According to ML-DFT (r2SCAN), Sc at infinite dilution in Nb (No. 139) has a heat of solution from its element of 0.57 eV.